ML estimates for possibly hypothetical materials (not simulated directly)

- CaBi2HfO6 [No. 146]: ML-r²SCAN largest shear thickness coupling k2 63.7 %
- Ca2AsN3 [No. 36]: ML-r²SCAN largest shear thickness coupling k2 21.1 %
- Ag2ZnSiSe2S2 [No. 5]: ML-r²SCAN largest shear thickness coupling k2 4.2 %
- Ba3Pm2Cd6Hg3Se12S4 [No. 82]: ML-r2SCAN+rVV10 and r2SCAN largest shear thickness coupling k2 2.3 %
- CrTiGeO6 [No. 6]: ML-r2SCAN+U and HSE06 largest shear thickness coupling k2 1.7 %
- CaSc3O5(OH) [No. 33]: ML-r²SCAN largest shear thickness coupling k2 0.9 %
- Cs2HgGeTe4 [I-42m]: ML-r2SCAN+rVV10 and r2SCAN largest shear thickness coupling k2 1.2 %
- Cu2NiBiS4 [No. 17]: ML-r²SCAN largest shear thickness coupling k2 0.6 %
- BiScSe3 [R3c]: ML-r²SCAN largest shear thickness coupling k2 6.2 %
- Sm2V2O7 [No. 1]: ML-r2SCAN+U and HSE06 largest shear thickness coupling k2 4.2 %
- SrAu2NiS4 [No. 23]: ML-r2SCAN+rVV10 and r2SCAN largest shear thickness coupling k2 5.8 %
- AuInSnTe4 [I-4]: ML-r²SCAN largest shear thickness coupling k2 1.3 %